These calculated values have been blurred a little, so none is exact.

Based on approximate HSE06 + SOC, the conduction band offset (second layer relative to the first layer) for the indium arsenide–InAsP (25% P) heterointerface (substrate: InAs(110)) is estimated at 0.32 eV.
At the approximate HSE06 + SOC level, the conduction band offset (second layer relative to the first layer) for the ZnCdSe (68.75% Zn)–magnesium sulfide heterointerface (substrate: Hg$_{0.125}$Zn$_{0.875}$Se(001)) is 0.57 eV.
Based on approximate HSE06 + SOC, the conduction band offset (second layer relative to the first layer) for the In$_{0.5625}$Al$_{0.4375}$As$_{0.0625}$P$_{0.9375}$–In$_{0.125}$Al$_{0.875}$As$_{0.3125}$P$_{0.6875}$ heterointerface (substrate: GaAs(001)) is estimated at -0.28 eV.
For the PbZr$_{0.75}$Hf$_{0.25}$O$_3$–bismuth scandate heterointerface (substrate: BiScO$_3$(001)) (remark: this method failed a lab check: barrier for electrons), we find the approximate dielectric-dependent hybrid + SOC conduction band offset (second layer relative to the first layer) to be 0.91 eV.
Approximate HSE06 + SOC | the GaAsSb (68.75% Sb)–GaAsSb (43.75% Sb) heterointerface (substrate: InP(001)) | conduction band offset (second layer relative to the first layer) | about -0.3 eV
For Ge/In0.3125Al0.6875As0.5625P0.4375 on Ge(110) (remark: this method failed a lab check: barrier for electrons), the conduction band offset (second layer relative to the first layer) at the approximate HSE06 + SOC level of theory is about 0.08 eV.
Note that the approximate dielectric-dependent hybrid + SOC conduction band offset (second layer relative to the first layer) for the Ba$_{0.5}$Sr$_{0.5}$HfO$_3$–lead metastannate heterointerface (substrate: PrScO$_3$(001)) (remark: this method failed a lab check: barrier for electrons) is -1.77 eV.
Entry for the InAsP (81.25% P)–InAlAs (37.5% In) heterointerface (substrate: InP(001)): approximate HSE06 + SOC conduction band offset (second layer relative to the first layer) = about 0.31 eV.
Result for the strontium stannate–lanthanum scandate heterointerface (substrate: SrSnO$_3$(001)) (remark: this method failed a lab check: barrier for electrons), approximate dielectric-dependent hybrid + SOC level, conduction band offset (second layer relative to the first layer): 2.48 eV.
In this work, the conduction band offset (second layer relative to the first layer) for the InGaSb (68.75% In)–indium antimonide heterointerface (substrate: In$_{0.6875}$Al$_{0.3125}$Sb(110)) at the approximate HSE06 + SOC level is 0.0 eV.
This section concerns the GaAsSb (37.5% Sb)–HgMgS (31.25% Hg) heterointerface (substrate: GaAs$_{0.625}$Sb$_{0.375}$(110)) (remark: this method failed a lab check: barrier for electrons), whose conduction band offset (second layer relative to the first layer) in approximate HSE06 + SOC is -0.6 eV.
For AlAs0.875P0.125/AlAs on GaAs(001), the approximate HSE06 + SOC conduction band offset (second layer relative to the first layer) is about -0.01 eV.
